Machine-learning estimates, not calculations

Cmcm ZrSi(010) on I4/mmm NbGa3(112) | surrogate r²SCAN+rVV10 | W_sep: 3.13 J/m²
SiO2(001) (α-cristobalite type)–Zn(0001) interface | surrogate r²SCAN+rVV10 (remark: this method failed a lab check: a work of adhesion's change between two substrates) | W_sep: 1.05 J/m²
film of Ni(111) on TiSi2(010) [Fddd] | surrogate r²SCAN+rVV10 | W_sep: 3.92 J/m²
film of Tm(10-11) on BaCO3(001) | surrogate r²SCAN+rVV10 (remark: this method failed a lab check: work of separation) | W_sep: 1.32 J/m²
film of TiB(101) on NiB(010) | surrogate r²SCAN+rVV10 | W_sep: 4.15 J/m²
film of TaO2(100) on SiO2(100) [I-42d] | surrogate r²SCAN+rVV10 (remark: this method failed a lab check: work of separation) | W_sep: 2.84 J/m²
film of ZnSiAs2(110) on rhombohedral LaAlO3(10-14) | surrogate r²SCAN+rVV10 | W_sep: 1.78 J/m²
I4/mcm Ni2B(110) on R32 Ni3Se2(10-11) | surrogate r²SCAN+rVV10 | W_sep: 2.42 J/m²
film of TaP(103) on RbNdS2(10-11) | surrogate r²SCAN+rVV10 (remark: this method failed a lab check: work of separation) | W_sep: 0.42 J/m²
film of WN(10-10) on Ti3AlC2(0001) | surrogate r²SCAN+rVV10 | W_sep: 4.6 J/m²
film of Pr2O2Te(101) on SrCaSi(001) | surrogate r²SCAN+rVV10 | W_sep: 0.88 J/m²
B-terminated aluminium diboride-structured YB2(0001)–Zr(0001) interface | surrogate r²SCAN+rVV10 (remark: this method has passed no lab check, and failed one on pairs that react) | W_sep: 7.59 J/m²
film of NiSb2(010) on NbIr(110) | surrogate r²SCAN+rVV10 | W_sep: 2.76 J/m²
film of Pd(100) on ilmenite-type CaSnO3(10-14) | surrogate r²SCAN+rVV10 (remark: this method failed a lab check: work of separation) | W_sep: 1.5 J/m²
Fm-3m RbF(100) on Fm-3m BaO(100) | surrogate r²SCAN+rVV10 | W_sep: 0.67 J/m²
film of TaN(10-11) [P-62m] on TaIr3(110) | surrogate r²SCAN+rVV10 | W_sep: 4.16 J/m²
Pnma SnS(100) on I-42m Ag2BaGeS4(100) | surrogate r²SCAN+rVV10 | W_sep: 0.29 J/m²
P4/mbm V3B2(100) on Im-3m Fe(110) | surrogate r²SCAN+rVV10 | W_sep: 5.09 J/m²
film of Ta3Al2C(100) on LiZnN(100) | surrogate r²SCAN+rVV10 (remark: this method failed a lab check: work of separation) | W_sep: 3.04 J/m²
film of LaOF(001) on TiPtGe(110) | surrogate r²SCAN+rVV10 | W_sep: 1.56 J/m²
film of NbSe3(10-1) on GaGeTe(0001) | surrogate r²SCAN+rVV10 (remark: this method failed a lab check: work of separation) | W_sep: 0.23 J/m²
film of VN(100) on PtGe(011) | surrogate r²SCAN+rVV10 | W_sep: 1.38 J/m²
I41md NbP(001) on P-3m1 Nd2O2Se(0001) | surrogate r²SCAN+rVV10 (remark: this method failed a lab check: work of separation) | W_sep: 2.14 J/m²
film of YCuS2(100) on Ba2Bi2O5(011) | surrogate r²SCAN+rVV10 | W_sep: 0.8 J/m²